Estimates, from a fitted model

Columns: ML-estimated atomic volume Ω [Å³]; ML-estimated thermal conductivity [W/(m K)]
Y₂SeO₆, 12.53 4.05
W₀.₃Mo₂.₇Pt₂N, 13.51 8.7
BaNa₂P₂H₁₆Se₆O₈, 13.86 0.74
La₂Cu₂Pb, 24.7 10.1
LuFe₃Ge₂ (P6/mmm), 14.76 6.3
InH5Sn5NBr3, 22.1 1.03
Ag₁₂As₄S₁₃, 21.1 0.332
CeP₂Br₂O₈, 16.67 2.48
MgNi₂N, 11.09 29.8
Ga₂Cs₁₄C₄S₅N₂, 34.9 0.55
Zr2In, 22.3 14.9
Li2Fe7P12Pb2O40 (P-1), 11.92 2.23
Cd₂H₆C₆IAs₉, 19.05 1.70
Ir₀.₉₂Ni₀.₀₈As₂, 17.16 11.2
Rb₂MgCr₂K₄O₁₀, 17.35 1.31
Rb₆PIS₅, 34.2 0.52
CuPbF₆, 13.83 1.93
CaK₂N₂O₁₂Br₂, 15.19 1.07
H3F2Cl3 (P21/c), 16.27 1.55
Ba2AlCO3F5, 13.97 1.64
Cs₃Rh₂Te₁₁, 35.3 3.29
Cs₆DyH₄I, 39.4 0.77
Ca3Ga2Sn3O12, 12.36 4.81
PbTi₀.₄Mn₀.₆S₃, 21.9 0.74
Ta₇Pd₂₄I₁₀, 19.49 7.4
KMg₃AlMo₅O₂₀, 15.06 2.38
La₁₂F₆I₁₇, 33.1 1.39
MnAgS₃, 19.19 1.07
Sm₄AlW, 27.1 0.95
CGaY₃, 22.4 3.04
Dy₂SiPt₂, 19.66 12.9
Ag₂Ge₄PtN₄, 14.52 4.78